{"compound": "Y5Al2Sn", "space_group": "I4/mcm", "method": "ML-r²SCAN+rVV10", "energy of formation [eV per atom]": -0.54}
{"compound": "Pt(001) on NaTaO3(001) (orthorhombic perovskite structure)", "method": "ML-r²SCAN+rVV10", "remark": "this method failed a lab check", "work of separation [J/m²]": 1.17}
{"compound": "zirconium vanadium molybdenum nitride Zr3VMo4N8", "space_group": "Pm, #6", "system": "(10-3)-oriented surface", "method": "ML-r2SCAN", "surface energy [J/m²]": 2.03}
{"compound": "TlCrSnCl6", "space_group": "P312", "method": "ML-HSE06", "electronic permittivity": 3.85}